Rough figures, taken from calculations and perturbed at random.

Density functional theory with approximate hybrid DFT (HSE06) puts the conduction band offset (Ge relative to Si0.25Ge0.75) for the interface of Ge on Si0.25Ge0.75(001) (remark: the alloy is an ordered stand-in) at about 0.13 eV.
Q: What is the approximate DFT (r2SCAN) conduction band offset (GaAs relative to Ge) for the interface between the GaAs film and the Ge(110) substrate? A: 0.10 eV.
System: the In0.5Al0.5P/In0.5Ga0.5P(001) interface; functional: approximate hybrid DFT (HSE06); conduction band offset (In0.5Al0.5P relative to In0.5Ga0.5P): about 0.30 eV.
Property: conduction band offset (Si0.75Ge0.25 relative to Si); system: the interface between the Si0.75Ge0.25 film and the Si(001) substrate (remark: the alloy is an ordered stand-in); approximate DFT (r2SCAN) value: about -0.06 eV.
In approximate hybrid DFT (HSE06), the conduction band offset (Si0.75Ge0.25 relative to Si) associated with the interface between the Si0.75Ge0.25 film and the Si(110) substrate (remark: the alloy is an ordered stand-in) is -0.1 eV.
In the case of the interface of InAs on GaSb(001), the conduction band offset (InAs relative to GaSb) from approximate hybrid DFT (HSE06) is about -0.9 eV.
[approximate DFT (r2SCAN)] The conduction band offset (Si0.75Ge0.25 relative to Si) for the interface between the Si0.75Ge0.25 film and the Si(110) substrate (remark: the alloy is an ordered stand-in) is 0.03 eV.
Approximate hybrid DFT (HSE06) predicts the conduction band offset (In0.5Al0.5As relative to InP) for the In0.5Al0.5As/InP(001) interface to be about 0.3 eV.
Note on the interface between Ge and the Si(111) substrate: conduction band offset (Ge relative to Si) with approximate DFT (r2SCAN) is 0.12 eV.
The entry for the AlAs/GaAs(001) interface records the approximate hybrid DFT (HSE06) conduction band offset (AlAs relative to GaAs) as 0.22 eV.
The approximate DFT (r2SCAN) prediction for the conduction band offset (GaAs relative to Ge) of the interface between the GaAs film and the Ge(110) substrate is about 0.0 eV.
Question: For the interface of InAs on GaSb(001), what is the conduction band offset (InAs relative to GaSb) in approximate DFT (r2SCAN)? Answer: -0.69 eV.
